Ta3Ru20B6 (P63/mmc) was studied in ML-DFT-r2SCAN, where its estimated band gap equals 0.00 eV.
C10H8Br2CuF2N2 (C2/c) was studied in ML-r2SCAN+rVV10, where its estimated band gap equals 1.47 eV.
Within ML-DFT-r2SCAN, AlAg5Nb6O12 (P-3) is found to have an estimated band gap of 0.00 eV.
Zn5NiIr3Pt (I4/mmm) was studied in ML-DFT-r2SCAN, where its estimated band gap equals 0.00 eV.
Cr2ReB2 (Pbca) was studied in ML-DFT-r2SCAN, where its estimated band gap equals 0.00 eV.
Within ML-DFT-r2SCAN, Y5Tl7Ag35Se7S4 (P2/m) is found to have an estimated band gap of 0.00 eV.
La2Y9Ag6Hg2Pt21 (R-3m) was studied in ML-DFT-r2SCAN, where its estimated band gap equals 0.00 eV.
Within ML-DFT-r2SCAN, Zr3MoOIn (P3m1) is found to have an estimated band gap of 0.00 eV.
TiVTa2 (Pbam) was studied in ML-DFT-r2SCAN, where its estimated band gap equals 0.00 eV.
Within ML-DFT-r2SCAN, Nb4Au4C3 (R-3m) is found to have an estimated band gap of 0.00 eV.
CaAm7Bi8O24 (Pm) was studied in ML-r2SCAN+U, where its estimated band gap equals 0.00 eV.
Within ML-DFT-r2SCAN, Cu2ZnSiS4 (Cmcm) is found to have an estimated band gap of 1.57 eV.